Surrogate-model predictions

At the ML model of a learned potential level, a-Al17.3Si12.3La8.9O56.6N4.9 shows a mass per unit volume of 3.71 g/cm3.

At the ML model of a learned potential level, glassy Si₀.₇₆Mg₀.₁₈Y₀.₀₆O₁.₀₇N₀.₄₈ shows a mass per unit volume of 2.82 g/cm3.

At the ML-G0W0 with spin-orbit coupling level, CaInAsSe₅ (space group No. 58) shows an estimated bandgap energy of 1.71 eV.

According to ML-r²SCAN with HSE06 band edges, PdSn on 3C-SiC(001) (remark: this method failed a lab check) has a barrier height Φ_Bn of 0.67 eV.